All results below come from a machine-learned surrogate that estimates what the named method would give; none is a calculation or measurement. Some random noise has been added.

Method: surrogate HSE06; property: association energy (energy released on pairing, with all species neutral); structure: an interstitial Ta atom as a nearest neighbour of Ti substituting for Si in Si; value: 1.8 eV.
Our surrogate HSE06 estimate of the binding energy (separated minus paired, all defects neutral) for Ge occupying one Si site and the Co interstitial in adjacent positions in the Si lattice is 0.1 eV.
Our surrogate HSE06 estimate of the neutral-state binding energy for the P_Ge substitutional defect and the Ta_i defect on neighbouring sites in germanium is 0.9 eV.
Surrogate HSE06 predicts the interstitial detachment energy (cost of moving the added interstitial far from the cluster, all species neutral) for an extra Mn atom between lattice sites held at a vacant site bordered by three P in substitutional positions in Ge (Fd-3m) to be about 4.0 eV.
Within the surrogate HSE06 approximation, the neutral binding energy (referenced to the two isolated neutral defects, positive if pairing is favoured) for the first-neighbour pair formed by an extra Li atom between lattice sites and Pd at an interstitial site in SiGe, ordered as zinc blende (the real alloy is random) takes the value 0.98 eV.
We consider the defect in Si (Fd-3m) made by adding Ni at an interstitial site to a dopant-vacancy complex of composition BV (remark: all defects neutral), for which the surrogate HSE06 binding energy of the added interstitial is 3.4 eV.
This section concerns the Zr_i defect in the first coordination shell of one Ba atom in place of a host Ge atom in SiGe, ordered as zinc blende (the real alloy is random), whose pair binding strength (energy by which the neutral pair lies below its separate neutral constituents) in surrogate HSE06 is 2.76 eV.
Here the neutral-state binding energy for one P atom in place of a host Ge atom and an interstitial Cu atom side by side in germanium is given by surrogate HSE06 as 0.4 eV.
For the nearest-neighbour pair of one Cd atom in place of a host Si atom and a vacancy in Si, the defect-pair binding energy (all species neutral, positive for attraction) expected from surrogate HSE06 is 2.4 eV.
Applied to a monovacancy with three C and one S substituted in its first shell in Si (remark: all defects neutral), surrogate HSE06 gives the overall binding energy as about 4.8 eV.
We consider the defect in germanium made by adding interstitial Ru to the In3V cluster, for which the surrogate HSE06 trap binding energy (last interstitial only, all species neutral, positive if trapped) is about 2.1 eV.
The surrogate HSE06 result for the sequential binding energy (energy with which the preformed neutral cluster holds one further neutral interstitial) of an interstitial Mo atom trapped by a vacancy with three Mg on neighbouring lattice sites in germanium is about 2.2 eV.
With surrogate HSE06, the binding energy (separated minus paired, all defects neutral) for Ge (Fd-3m) containing an interstitial F atom and Pt at an interstitial site as nearest neighbours is 1.0 eV.
Q: What is the surrogate HSE06 total binding energy (neutral cluster relative to all its separate neutral parts, positive if bound) for the vacancy-centred N3SiV cluster in Ge (Fd-3m)? A: 4.7 eV.
